Learned estimates of DFT results (not calculations).

MnO2 [P42/mnm]
functional: ML-r2SCAN+U and HSE06
total (electronic + ionic) dielectric constant: 21.0

CuCo2Mn2Lu4O14 [P-1]
functional: ML-r2SCAN+U and HSE06
total (electronic + ionic) dielectric constant: 16.2